Surrogate-model predictions

gallium phosphide (GaP), F-vacancy pair (F_i–v_Ga) by ML-predicted HSE06 hybrid DFT => binding energy E_b ((v_Ga-F_i)⁻ from v_Ga⁰ + F_i⁻, positive if bound) 1.58 eV
baddeleyite-type hafnium oxide, Ni-vacancy pair (Ni_i–v_Hf) by estimated HSE06 hybrid DFT => binding energy E_b (Fermi energy at the conduction band edge, positive if bound) 1.53 eV
alpha-quartz silica, N-Li pair (N_i–Li_i) by surrogate HSE06 hybrid DFT => binding energy E_b ((Li_i-N_i)²⁺ from Li_i⁺ + N_i⁺, positive if bound) -1.13 eV
gallium arsenide (GaAs), O-F pair (O_i–F_i) by estimated HSE06 hybrid DFT => binding energy E_b ((F_i-O_i)⁻ from F_i⁻ + O_i⁰, positive if bound) 0.39 eV
aluminum nitride (AlN), Te-Li pair (Te_N–Li_Al) by estimated HSE06 hybrid DFT => binding energy E_b (Fermi energy at mid-gap, positive if bound) 2.24 eV
magnesium oxide (MgO), Zr-Li pair (Zr_Mg–Li_Mg) by estimated HSE06 hybrid DFT => binding energy E_b ((Li_Mg-Zr_Mg)⁻ from Li_Mg⁻ + Zr_Mg⁰, positive if bound) 0.17 eV